Estimates, from a fitted model

Columns: ML-estimated work function [electron volts]; ML-estimated highest optical phonon frequency [cm⁻¹]; ML-estimated average volume per atom [Å³]; ML-estimated thermal conductivity λ [W m⁻¹ K⁻¹]
Bi1.75Sb0.25Te2.9Se0.1 is 5.16, 145, 33.2, 1.00
PrB5.4004Se0.4696 is 3.48, 1124, 10.69, 37.6
Tb0.13Fe0.87B6 is 4.63, 1092, 7.54, 21.9
Y4Sn3 is 3.58, 201, 28.0, 1.52
ZrS1.9Se0.1 is 5.31, 339, 22.7, 5.7
AlSnTe is 4.80, 364, 30.7, 9.0
Ca(KSb3)4 is 4.04, 208, 34.1, 0.91
YbPd2 is 3.46, 206, 17.73, 20.4
TlBi0.47Sb0.53Te2 is 4.76, 114, 33.3, 0.80
Ta0.04Hf0.96 is 4.03, 138, 22.3, 20.8
B3Sn is 4.97, 1034, 11.96, 32.7
PbBi1.8Sb0.2Te4 is 5.09, 136, 33.2, 0.99
TiO5N2AsBr3 is 5.73, 1443, 20.8, 1.38
CeCuSN is 3.77, 541, 16.10, 4.74
rhombohedral PbBi0.7Sb1.3Te4 [#166] is 5.09, 150, 32.5, 0.89
CrSbTe2S is 4.80, 300, 25.3, 0.97
La0.56Ca0.44B6 is 2.75, 1149, 9.86, 43.6
YbSc is 2.88, 165, 32.0, 14.1
SnS1.25Se0.75 is 5.08, 324, 24.0, 4.03
ZrTe0.41S1.59 is 5.23, 330, 24.3, 3.89
CdH2Ta2BrN3 is 4.68, 1996, 13.95, 5.9
Ca0.2La0.8B6 is 2.64, 1195, 10.22, 65
Al0.98Sn0.02 is 4.21, 317, 16.89, 153
Er5Si3 is 3.24, 294, 23.2, 2.99
SnSe2Pb is 4.64, 67.0, 27.7, 0.95
Zr0.62Mo0.38Se0.96 is 4.06, 280, 19.84, 4.46
GaP3N3Br3Cl6 is 5.40, 1079, 26.4, 1.17
La0.7Sr0.3Ga6 is 3.99, 262, 20.1, 15.8
TlBi0.6Sb0.4Te2 is 4.75, 110, 33.4, 0.80
Y0.99Dy0.01C is 2.83, 821, 16.84, 8.0
AlTeBr is 5.13, 440, 32.5, 1.84
TbO6 is 5.76, 1292, 14.51, 1.72